| compound | symmetry | theory | vibrational free energy (298 K) [meV/atom] |
|---|---|---|---|
| SrFe<sub>2</sub>Ga | R-3m, #166 | ML-r²SCAN | -30 |
| Rb<sub>2</sub>Sb<sub>2</sub>(SeO<sub>3</sub>)<sub>3</sub>F<sub>2</sub> | Cm, #8 | ML-r²SCAN | 9 |
| AlVMoO6 | P42nm | ML-r2SCAN+U | 59 |
| Na2Y3Al4Ge10Rh12 | P42/mnm | ML-r²SCAN | -15 |
| Rb<sub>2</sub>CoOF<sub>5</sub> | Cmcm, #63 | ML-r2SCAN+U | -6 |
| Tl<sub>5</sub>In<sub>4</sub>Sb<sub>5</sub>Te<sub>12</sub>P<sub>6</sub>S<sub>18</sub> | P3, #143 | ML-r²SCAN | -42 |
| La2ThS6 | P42/nmc | ML-r2SCAN+rVV10 | -18 |
| SrRuO3 | Pm-3m | ML-r²SCAN | 22 |
| Ba<sub>3</sub>MgSiO<sub>6</sub> | R-3c, #167 | ML-r²SCAN | 26 |
| VAs<sub>2</sub>O<sub>7</sub> | P2<sub>1</sub>, #4 | ML-r2SCAN+U | 54 |
| LiCaCrF6 | P-31c | ML-r2SCAN+U | 27 |
| RaGe<sub>7</sub>P<sub>12</sub> | R-3, #148 | ML-r2SCAN+rVV10 | 4 |
| AgCa<sub>2</sub>InS<sub>4</sub> | I-42m, #121 | ML-r²SCAN | -25 |
| RaNi3V2O8(OH)2 | R-3m | ML-r2SCAN+U | 67 |
| Cd<sub>2</sub>AlAsS<sub>2</sub> | Imm2, #44 | ML-r²SCAN | -18 |
| Cs<sub>2</sub>H<sub>2</sub>P<sub>2</sub>O<sub>7</sub> | C2/c, #15 | ML-r²SCAN | 76 |